Estimates, from a fitted model

For each compound: ML-estimated ionisation potential [electron volts]; ML-estimated volume per atom [Å³ per atom]; ML-estimated Debye temperature [K]
Zn0.29Sn1.71N2 is 5.45 14.61 400
SrTi$_{0.97}$Nb$_{0.03}$O$_3$ is 7.00 11.87 510
SrSc2Te4 is 4.95 30.5 210
V$_3$N$_5$ is 5.66 10.11 630
Mg$_2$BeSb$_2$ is 4.53 23.4 280
Cs3Ho2I9 (space group P-3m1) is 5.62 45.4 110
Cs$_3$Hg$_3$Bi$_2$F$_{15}$ is 7.72 18.17 180
Ge$_3$As$_4$ is 5.40 22.9 280
CuSiCO is 5.68 13.30 450
NiTaS$_3$ is 5.87 17.78 260
Nd$_4$(PdS$_4$)$_3$ is 5.84 20.3 280
K$_3$Sb$_2$I$_9$ is 5.93 43.7 120
Rb$_2$Au$_{0.01}$La$_{0.99}$Br$_5$ is 6.80 35.8 150
AgPS$_2$ (space group Pnma) is 5.84 20.5 210
Br$_2$O (bromine(I) oxide) is 6.80 25.0 140
Ga2S0.3Te2.7 is 5.59 30.1 200